Surrogate-model predictions for materials that may not exist (not simulated directly)

## a-Si25.6Al12O48.7N13.7
ML-r2SCAN+rVV10 results
remark: a learned potential made the glass
density: 2.67 g/cm³

## a-In-Ga-Ta-O (cation ratio In:Ga:Ta = 38:35:27)
ML-r2SCAN+rVV10 results
remark: a learned potential made the glass
density: 6.77 g/cm³

## a-Ba-Si-In-B-O (cation ratio Ba:Si:In:B = 43:31:17:9)
ML-r2SCAN+rVV10 results
remark: a learned potential made the glass
density: 4.66 g/cm³

## amorphous Y48Zr43Si9 oxide
ML-r2SCAN+rVV10 results
remark: a learned potential made the glass
density: 5.11 g/cm³